Machine-learning estimates, not calculations

film of TiW(100) [bcc (100)] on NdMg<sub>2</sub>(111) by surrogate r2SCAN+rVV10 => W<sub>sep</sub> 2.59 J m-2
film of Fe(100) on Na<sub>2</sub>HgO<sub>2</sub>(001) by surrogate r2SCAN+rVV10 (remark: this method failed a lab check: work of separation) => W<sub>sep</sub> 1.25 J m-2
film of Li<sub>3</sub>Sb(111) on MgH<sub>2</sub>(101) by surrogate r2SCAN+rVV10 => W<sub>sep</sub> 0.58 J m-2
film of KCl(110) on La<sub>2</sub>Zr<sub>2</sub>O<sub>7</sub>(110) by surrogate r2SCAN+rVV10 => W<sub>sep</sub> 0.42 J m-2
Ni(001) on B-ended ScB2(11−21) (aluminium diboride structure) by surrogate r2SCAN+rVV10 (remark: this method has passed no lab check, and failed one on pairs that react) => W<sub>sep</sub> 4.89 J m-2
film of Ir(110) on TmIn<sub>3</sub>(111) by surrogate r2SCAN+rVV10 => W<sub>sep</sub> 3.89 J m-2
film of Nb(110) on Ta<sub>2</sub>C(01-11) by surrogate r2SCAN+rVV10 => W<sub>sep</sub> 4.3 J m-2
film of LaPd<sub>3</sub>(111) on Zr<sub>3</sub>O(0001) by surrogate r2SCAN+rVV10 => W<sub>sep</sub> 3.3 J m-2
film of VB(001) on Te<sub>2</sub>O<sub>5</sub>(100) by surrogate r2SCAN+rVV10 (remark: this method failed a lab check: work of separation) => W<sub>sep</sub> 3.31 J m-2
film of Ni<sub>3</sub>Ge(111) on BaMg<sub>2</sub>P<sub>2</sub>(0001) by surrogate r2SCAN+rVV10 (remark: this method failed a lab check: work of separation) => W<sub>sep</sub> 1.58 J m-2
film of CrB<sub>4</sub>(100) on Ir(100) by surrogate r2SCAN+rVV10 => W<sub>sep</sub> 6.41 J m-2
Pm-3n Nb3Au(111) on Fm-3m GeTe(111) by surrogate r2SCAN+rVV10 (remark: this method failed a lab check: work of separation) => W<sub>sep</sub> 2.44 J m-2
I4/m Ti4O5(001) on F-43m ScPdSb(110) by surrogate r2SCAN+rVV10 (remark: this method failed a lab check: work of separation) => W<sub>sep</sub> 1.79 J m-2
film of MgI<sub>2</sub>(01-11) on La<sub>2</sub>O<sub>2</sub>S(01-11) by surrogate r2SCAN+rVV10 => W<sub>sep</sub> 0.95 J m-2
Pm-3m ScAl3(111) on Fm-3m Co2MnGa(110) by surrogate r2SCAN+rVV10 => W<sub>sep</sub> 3.49 J m-2
film of KHoS<sub>2</sub>(0001) on K<sub>2</sub>PdCl<sub>4</sub>(100) by surrogate r2SCAN+rVV10 => W<sub>sep</sub> 0.79 J m-2